Surrogate-model predictions

The Liᵢ–B_Ca complex in Ca1 F2 (Fm3̄m, no. 225) was studied in estimated hybrid DFT (HSE06) (remark: shallow levels aren't counted), where its (−/2−) level relative to the valence band maximum equals 8.9 eV.
The Hᵢ–Mg_Cd complex in cubic CdTe was studied in estimated hybrid DFT (HSE06), where its pairing energy (positive means attraction) for (Mg_Cd–Hᵢ)⁻ formed from Mg_Cd⁰ + Hᵢ⁻ equals 0.13 eV.
Within estimated hybrid DFT (HSE06), the Ti_Zr–Si_Zr complex in zircon (ZrSiO₄) is found to have a pairing energy (positive means attraction) for (Si_Zr–Ti_Zr)³⁻ formed from Si_Zr²⁻ + Ti_Zr⁻ of -0.26 eV.
The Ga_P–C_In complex in ZB InP was studied in ML-hybrid DFT (HSE06) (remark: shallow levels aren't counted), where its (+/0) level's depth below the conduction band minimum equals 0.7 eV.
Zr hopping between interstitial positions in zincblende ZnSe (q = +2) was studied in ML-DFT (r2SCAN), where its migration barrier equals 1.35 eV.
I on O's site next to interstitial Ni in α-quartz GeO2 (P3121) was studied in ML-predicted hybrid DFT (HSE06), where its pairing energy (positive means attraction) for neutral defects equals 0.54 eV.
Within ML-hybrid DFT (HSE06), the Zrᵢ–Clᵢ complex in monoclinic ZrO₂ (P2₁/c, no. 14) is found to have a pairing energy (positive means attraction) for (Clᵢ–Zrᵢ)⁺ formed from Clᵢ⁻ + Zrᵢ²⁺ of 1.04 eV.
Co hopping between interstitial positions in ordered zincblende SiGe (q = 0) was studied in ML-DFT (r2SCAN), where its migration barrier equals 0.38 eV.
Within ML-hybrid DFT (HSE06), the C_O–As_O complex in β-Ga₂O₃ is found to have a pairing energy (positive means attraction) for Fermi energy at the conduction band edge of 0.85 eV.
Vacancy-mediated N diffusion on the C sublattice in 3C-SiC (q = -2) was studied in ML-DFT (r2SCAN), where its migration barrier equals 3.74 eV.
Within surrogate DFT (r2SCAN), Ru hopping between interstitial positions in rhombohedral LiTaO₃ (q = +1) is found to have a migration barrier of 1.88 eV.
The Be_Sn–B_Sn complex in rutile SnO₂ (P4₂/mnm, no. 136) was studied in ML-hybrid DFT (HSE06) (remark: shallow levels aren't counted), where its (2−/3−) level relative to the valence band maximum equals 2.21 eV.
Within ML-estimated hybrid DFT (HSE06), an interstitial vanadium atom next to Si at a substitutional site in C (Fd3̄m, no. 227) is found to have a pairing energy (positive means attraction) for neutral defects of 0.7 eV.
Within estimated hybrid DFT (HSE06), Cd on Hf's site next to a vacancy of Hf in HfZrO4 (Pc) (an ordered alloy) (remark: shallow levels aren't counted) is found to have a (4−/6−) level relative to the valence band maximum of 2.31 eV.
Within ML-predicted DFT (r2SCAN), Mn hopping between interstitial positions in θ-Al₂O₃ (q = +1) is found to have a migration barrier of 0.31 eV.
Within ML-hybrid DFT (HSE06), the Si_N–Se_N complex in sinoite (Si₂N₂O) is found to have a pairing energy (positive means attraction) for Fermi energy at the valence band edge of -0.73 eV.
The Gaᵢ–Cu_Ga complex in wurtzite GaN (P6₃mc, no. 186) was studied in estimated hybrid DFT (HSE06), where its pairing energy (positive means attraction) for (Cu_Ga–Gaᵢ)²⁺ formed from Cu_Ga⁻ + Gaᵢ³⁺ equals 3.41 eV.
Within ML-estimated hybrid DFT (HSE06), the Naᵢ–Mo_Ti complex in anatase TiO₂ (I4₁/amd, no. 141) is found to have a pairing energy (positive means attraction) for Fermi level at the host's own trapped hole's level of -0.14 eV.
Within ML-estimated hybrid DFT (HSE06), the Nᵢ–C_P complex in cubic GaP (remark: shallow levels aren't counted) is found to have a (0/−) level relative to the valence band maximum of 1.2 eV.
The Liᵢ–Beᵢ complex in m-HfO₂ was studied in surrogate hybrid DFT (HSE06), where its pairing energy (positive means attraction) for neutral defects equals 0.47 eV.
Within ML-estimated hybrid DFT (HSE06), the Coᵢ–In_Al complex in rhombohedral perovskite LaAlO₃ is found to have a pairing energy (positive means attraction) for (In_Al–Coᵢ)⁻ formed from In_Al⁰ + Coᵢ⁻ of 0.29 eV.
Within ML-estimated hybrid DFT (HSE06), As on S's site next to Zr on Mo's site in 2H-MoS2 (P63/mmc) (remark: shallow levels aren't counted) is found to have a (2−/3−) level relative to the valence band maximum of 1.35 eV.
W hopping between interstitial positions in bixbyite Y₂O₃ (q = +4) was studied in estimated DFT (r2SCAN), where its migration barrier equals 2.23 eV.
Within ML-hybrid DFT (HSE06), the Ti_Ga–Mn_Ga complex in zincblende GaAs (F4̄3m, no. 216) is found to have a pairing energy (positive means attraction) for neutral defects of 0.73 eV.
Cd on Hf's site next to interstitial O in HfSiO4 (I41/amd) was studied in ML-hybrid DFT (HSE06), where its pairing energy (positive means attraction) for (Cd_Hf–Oᵢ)²⁺ formed from Cd_Hf⁰ + Oᵢ²⁺ equals 1.05 eV.
Within ML-hybrid DFT (HSE06), Ge hopping between interstitial positions in rocksalt MgO (q = +4) is found to have a migration barrier of 2.64 eV.
Within estimated hybrid DFT (HSE06), the V_Si–Cd_Si complex in low quartz (SiO₂) is found to have a pairing energy (positive means attraction) for (Cd_Si–V_Si)⁰ formed from Cd_Si⁰ + V_Si⁰ of 3.35 eV.
Within ML-predicted DFT (r2SCAN), W migration by the interstitial mechanism in In2O3 (Ia-3) (bixbyite, charge +2) is found to have a migration barrier of 1.61 eV.
Within estimated hybrid DFT (HSE06), the Liᵢ–Sr_B complex in c-BAs (remark: shallow levels aren't counted) is found to have a (+/0) level relative to the valence band maximum of 0.43 eV.
The Clᵢ–In_La complex in A-La₂O₃ was studied in ML-hybrid DFT (HSE06) (remark: shallow levels aren't counted), where its (2+/+) level relative to the valence band maximum equals 0.43 eV.
Within estimated hybrid DFT (HSE06), the Niᵢ–Fᵢ complex in diamond-cubic Ge (Fd3̄m, no. 227) is found to have a pairing energy (positive means attraction) for (Fᵢ–Niᵢ)⁻ formed from Fᵢ⁻ + Niᵢ⁰ of 0.23 eV.
Within surrogate DFT (r2SCAN), Sr migration by the interstitial mechanism in ZnS (F-43m) (zinc-blende, charge +2) is found to have a migration barrier of 1.13 eV.